Estimated by a model fitted to DFT

{"compound": "Ti5Te4(110) [I4/m]/Te(10-10) [P3121] stack", "method": "ML-r2SCAN+rVV10", "remark": "this method failed a lab check: work of separation", "W_sep [J/m^2]": 0.5}
{"compound": "ZnTe(100) [F-43m]/KAuO2(010) [Pmmm] stack", "method": "ML-r2SCAN+rVV10", "W_sep [J/m^2]": 0.56}
{"compound": "Pm-3m Ni3Si(110) on I4/mmm Mn2Au(001)", "method": "ML-r2SCAN+rVV10", "W_sep [J/m^2]": 4.41}
{"compound": "ZnSiAs2(101) [I-42d]/BiCuS2(001) [Pnma] stack", "method": "ML-r2SCAN+rVV10", "W_sep [J/m^2]": 0.37}
{"compound": "Pnnm FeSe2(010) on R-3m GaGeTe(0001)", "method": "ML-r2SCAN+rVV10", "W_sep [J/m^2]": 0.31}
{"compound": "Hf3Si2(110) [P4/mbm]/HfIr3(111) [Pm-3m] stack", "method": "ML-r2SCAN+rVV10", "W_sep [J/m^2]": 5.1}
{"compound": "Zr5Si3(10-10) [P63/mcm]/Sr2ZnN2(001) [I4/mmm] stack", "method": "ML-r2SCAN+rVV10", "remark": "this method failed a lab check: work of separation", "W_sep [J/m^2]": 2.38}
{"compound": "CrN(100) [Fm-3m]/ZnAl2O4(100) [Fd-3m] stack", "method": "ML-r2SCAN+rVV10", "W_sep [J/m^2]": 2.03}
{"compound": "MgGeP2(001) [I-42d]/BaZrO3(110) [Pm-3m] stack", "method": "ML-r2SCAN+rVV10", "W_sep [J/m^2]": 1.46}
{"compound": "P63/mmc NiAs(10-10) on Pm-3m Sc3InN(110)", "method": "ML-r2SCAN+rVV10", "W_sep [J/m^2]": 2.66}
{"compound": "Pm-3m YZn(110) on P4/mmm CoPt(101)", "method": "ML-r2SCAN+rVV10", "W_sep [J/m^2]": 3.7}
{"compound": "W(110) [Im-3m]/CaCN2(11-20) [R-3m] stack", "method": "ML-r2SCAN+rVV10", "remark": "this method failed a lab check: work of separation", "W_sep [J/m^2]": 1.19}
{"compound": "Pm-3n V3Ge(100) on Fm-3m Li2S(111)", "method": "ML-r2SCAN+rVV10", "remark": "this method failed a lab check: work of separation", "W_sep [J/m^2]": 0.97}
{"compound": "NbGa3(101) [I4/mmm]/MoO2(10-1) [P21/c] stack", "method": "ML-r2SCAN+rVV10", "W_sep [J/m^2]": 2.47}
{"compound": "CuAu(101)/Li2O(111) interface", "method": "ML-r2SCAN+rVV10", "remark": "this method failed a lab check: a work of adhesion's change between two substrates", "W_sep [J/m^2]": 0.68}
{"compound": "SrZrO3(100) [Pm-3m]/Rb2Te(110) [Fm-3m] stack", "method": "ML-r2SCAN+rVV10", "W_sep [J/m^2]": 0.74}